Li2C2Se5 (C2/c) was studied in ML-r2SCAN+SOC, where its valence spin splitting coefficient α equals 0.0000 eV Å. NASICON-type RbZr2(AsO4)3 was studied in ML-r2SCAN+SOC, where its valence spin splitting coefficient α equals 0.0000 eV Å. CaAl2Bi4O12 (R3) was studied in ML-r2SCAN+SOC, where its valence spin splitting coefficient α equals 0.0938 eV Å. Within ML-r2SCAN+SOC, TlAu3S2 (P-3m1) is found to have a valence spin splitting coefficient α of 0.0000 eV Å. Within ML-r2SCAN+SOC, Pd3(SbO4)2 (P-1) is found to have a valence spin splitting coefficient α of 0.0000 eV Å. Within ML-r2SCAN+SOC, Na2BiAcS4 (P2/m) is found to have a valence spin splitting coefficient α of 0.0000 eV Å. TlHgIF2 (P21/m) was studied in ML-r2SCAN+SOC, where its valence spin splitting coefficient α equals 0.0000 eV Å. Ca6AlN5 (P63/mcm) was studied in ML-r2SCAN+SOC, where its valence spin splitting coefficient α equals 0.0000 eV Å. Within ML-r2SCAN+SOC, HgAu2F8 (I-4) is found to have a valence spin splitting coefficient α of 0.1439 eV Å. Within ML-r2SCAN+SOC, K2PaTl5Sb2Br18 (Pm) is found to have a valence spin splitting coefficient α of 0.1340 eV Å. Within ML-r2SCAN+SOC, LiHf2N3 (P-3m1) is found to have a valence spin splitting coefficient α of 0.0000 eV Å. C8H18F6O6P2S2 (R-3m) was studied in ML-r2SCAN+SOC, where its valence spin splitting coefficient α equals 0.0000 eV Å. Ge19F14S3 (P-1) was studied in ML-r2SCAN+SOC, where its valence spin splitting coefficient α equals 0.0000 eV Å. CuYSe2 (P2/m) was studied in ML-r2SCAN+SOC, where its valence spin splitting coefficient α equals 0.0000 eV Å. C4H10ClAs (Pnma) was studied in ML-r2SCAN+SOC, where its valence spin splitting coefficient α equals 0.0000 eV Å. SrAg2SiSe4 (I222) was studied in ML-r2SCAN+SOC, where its valence spin splitting coefficient α equals 0.0704 eV Å.